Estimates, from a fitted model

Table. ML-estimated phonon thermal conductivity [W/m·K].
YbZn2Al2 5.8
BaAg4Sb2 0.67
YbV2P2 12.4
Nb3Co3H14C19 4.90
trigonal YbCd0.5Zn1.5Sb2 [P-3m1, No. 164] 1.87
cubic Tl3AsSe4 [I-43m, No. 217] 0.311
OsCuSb6 2.22
LuPdSn 3.46